## VIn₆ [P4/mmm, #123]
ML-DFT-r2SCAN results
estimated band gap: 0.00 eV